CrAg9IBrF10 [C2/c]; ML-DFT-r2SCAN; mean electron mass 0.4 electron masses
ZrNCl monolayer supported on NiSi2(110); ML-r2SCAN+rVV10; unrelaxed work of separation 0.3 J/m²
Os(0001)/LaGaO3(100) interface; ML-r2SCAN+rVV10 (remark: this method failed a lab check); work of separation 1.8 J/m²
Mo3As4 [I4/mmm], (101) surface; ML-DFT-r2SCAN; work function 4.8 eV
triclinic CdH18C14S2N4O6 [P1]; ML-r2SCAN+rVV10; bulk modulus 17 GPa
Li3GaSbP [P63mc]; ML-r2SCAN and r2SCAN+rVV10; electronic permittivity 9
Ni62B31C7 metallic glass; ML-DFT-r2SCAN (remark: a learned potential made the glass); formation energy -0.1 eV/atom
orthorhombic AgAuGa2O4 [Pbcm], (2 1 0) surface, from the bulk band edges; ML-DFT-HSE06; ionization potential 5.6 eV
bilayer LiSbO2; ML-r2SCAN+rVV10 (remark: this method failed a lab check); work of separation 0.28 J/m²
orthorhombic InSbS3 [Pnma], As on the Sb site (As_Sb), at the chemical potential limit most favorable to the defect; ML-r2SCAN+rVV10 with HSE06 band edges (remark: further charges may be stable); formation energy with Fermi level in mid gap 0.1 eV
In2Al2Se3S [C2]; ML-DFT-r2SCAN; electronic permittivity by r2SCAN 7.3
hexagonal gallium antimonide [P63mc], Si on the Ga site (Si_Ga); ML-DFT-HSE06 (remark: further charges may be stable); transition level above valence band (+1/0) 0.7 eV